# Predictions of a model fitted to DFT for materials that may not exist (not calculations)

ML-r2SCAN+rVV10 with HSE06 band edges gives a TiSe2(0001) [P-3m1]/YScO3(100) [Pnma] Schottky contact (remark: this method failed a lab check) an electron barrier of 4.58 eV.
ML-r2SCAN+rVV10 with HSE06 band edges predicts that a Nb(110) [Im-3m]/InGaP2(112) [P-4m2] [zincblende (110)] Schottky contact, fit 2 (remark: this method failed a lab check) has an electron barrier of 0.71 eV.
ML-r2SCAN+rVV10 with HSE06 band edges predicts that P63/mmc Co(0001) on Pmc21 ScAlN2(010) [wurtzite (10-10)] (remark: this method failed a lab check) has an electron barrier of 2.12 eV.
ML-r2SCAN+rVV10 with HSE06 band edges predicts that a VN(100) [Fm-3m]/In2O3(110) [Ia-3] Schottky contact (remark: this method failed a lab check) has an electron barrier of -0.39 eV.
ML-r2SCAN+rVV10 with HSE06 band edges predicts that a Sc5Ge3(10-11) [P6_3/mcm]/HfSiO4(110) [I4_1/amd] Schottky contact (remark: this method failed a lab check) has an electron barrier of 1.84 eV.
ML-r2SCAN+rVV10 with HSE06 band edges gives Fm-3m Ag(100) on I-42d AgAlSe2(101) (remark: this method failed a lab check) an electron barrier of 0.94 eV.
ML-r2SCAN+rVV10 with HSE06 band edges gives Cmcm ZrSi(010) on Fm-3m NaCl(110) (remark: this method failed a lab check) an electron barrier of 2.30 eV.
ML-r2SCAN+rVV10 with HSE06 band edges gives an YGe(010) [Cmcm]/GeAsSe(001) [Pnna] Schottky contact (remark: this method failed a lab check) an electron barrier of 1.02 eV.
ML-r2SCAN+rVV10 with HSE06 band edges gives I4/mmm HfH2(101) on P63/mmc WS2(0001) (remark: this method failed a lab check) an electron barrier of 0.43 eV.
ML-r2SCAN+rVV10 with HSE06 band edges gives a Hf(0001) [P6_3/mmc]/SiO2(101) [P4_12_12] Schottky contact (remark: this method failed a lab check) an electron barrier of 2.30 eV.
ML-r2SCAN+rVV10 with HSE06 band edges predicts that a FeRh(100) [Pm-3m]/LaGaO3(100) [Pnma] Schottky contact (remark: this method failed a lab check) has an electron barrier of 1.94 eV.
ML-r2SCAN+rVV10 with HSE06 band edges predicts that a Ca(111) [Fm-3m]/LaAlO3(0001) [R-3c] Schottky contact (remark: this method failed a lab check) has an electron barrier of 0.65 eV.
ML-r2SCAN+rVV10 with HSE06 band edges predicts that a Nb3Al2C(100) [P4_132]/AlGaN2(110) [Pmc2_1] [wurtzite (10-10)] Schottky contact, fit 2 (remark: this method failed a lab check) has an electron barrier of 1.70 eV.
ML-r2SCAN+rVV10 with HSE06 band edges gives a ZrB12(100) [Fm-3m]/La4O4Se3(110) [Amm2] Schottky contact (remark: this method failed a lab check) an electron barrier of 0.56 eV.
ML-r2SCAN+rVV10 with HSE06 band edges gives an Ag2F(10-10) [P-3m1]/Gd2O3(110) [Ia-3] Schottky contact (remark: this method failed a lab check; 4f levels left out) an electron barrier of 3.06 eV.
ML-r2SCAN+rVV10 with HSE06 band edges predicts that I4/mmm VNi3(101) on P63mc GaN(11-20) (remark: this method failed a lab check) has an electron barrier of 0.98 eV.
ML-r2SCAN+rVV10 with HSE06 band edges predicts that a Mo2GaC(0001) [P6_3/mmc]/InGa3N4(010) [Cm] [wurtzite (11-20)] Schottky contact (remark: this method failed a lab check) has an electron barrier of 0.17 eV.
ML-r2SCAN+rVV10 with HSE06 band edges predicts that Cmcm BaPd(010) on R-3c LaAlO3(01-12) (remark: this method failed a lab check) has an electron barrier of 1.64 eV.
ML-r2SCAN+rVV10 with HSE06 band edges gives Pmn21 WTe2(001) on Pnnm InS(101) (remark: this method failed a lab check) an electron barrier of 1.11 eV.
ML-r2SCAN+rVV10 with HSE06 band edges predicts that a NiSi2(110) [Fm-3m]/InNbO4(010) [P2/c] Schottky contact (remark: this method failed a lab check) has an electron barrier of 0.89 eV.
ML-r2SCAN+rVV10 with HSE06 band edges gives P4/mmm FeNi(100) on R-3c Ga2O3(0001) (remark: this method failed a lab check) an electron barrier of 1.09 eV.
ML-r2SCAN+rVV10 with HSE06 band edges gives a CoB(001) [Pnma]/BeO(10-10) [P6_3mc] Schottky contact (remark: this method failed a lab check) an electron barrier of 5.21 eV.
ML-r2SCAN+rVV10 with HSE06 band edges predicts that Fm-3m Co(111) on F-43m InSb(110) (remark: this method failed a lab check) has an electron barrier of -0.35 eV.
ML-r2SCAN+rVV10 with HSE06 band edges predicts that a TiB2(10-11) [P6/mmm]/Ga2AsP(100) [P-4m2] [zincblende (110)] Schottky contact (remark: this method failed a lab check) has an electron barrier of 0.77 eV.
ML-r2SCAN+rVV10 with HSE06 band edges gives an AuSn(10-11) [P6_3/mmc]/InSe(0001) [R3m] Schottky contact (remark: this method failed a lab check) an electron barrier of -0.13 eV.
ML-r2SCAN+rVV10 with HSE06 band edges predicts that an Ag(111) [Fm-3m]/K2S(111) [Fm-3m] Schottky contact, fit 3 (remark: this method failed a lab check) has an electron barrier of 1.97 eV.
ML-r2SCAN+rVV10 with HSE06 band edges gives a WC(10-10) [P-6m2]/BN(110) [F-43m] Schottky contact (remark: this method failed a lab check) an electron barrier of 3.16 eV.
ML-r2SCAN+rVV10 with HSE06 band edges gives a ThP(100) [Fm-3m]/MoSe2(0001) [P6_3/mmc] Schottky contact (remark: this method failed a lab check) an electron barrier of 0.33 eV.
ML-r2SCAN+rVV10 with HSE06 band edges predicts that P4/mmm MnIr(101) on R-3 In6WO12(0001) (remark: this method failed a lab check) has an electron barrier of 0.39 eV.
ML-r2SCAN+rVV10 with HSE06 band edges gives a RhTe(10-11) [P6_3/mmc]/SrGa2Te4(010) [Cccm] Schottky contact (remark: this method failed a lab check) an electron barrier of 0.20 eV.
ML-r2SCAN+rVV10 with HSE06 band edges predicts that a MoO2(001) [P4_2/mnm]/Si3N4(10-10) [P6_3/m] Schottky contact, fit 3 (remark: this method failed a lab check) has an electron barrier of 4.02 eV.
ML-r2SCAN+rVV10 with HSE06 band edges predicts that a Cr2AlC(0001) [P6_3/mmc]/Li3Sb(111) [Fm-3m] Schottky contact, fit 2 (remark: this method failed a lab check) has an electron barrier of 0.08 eV.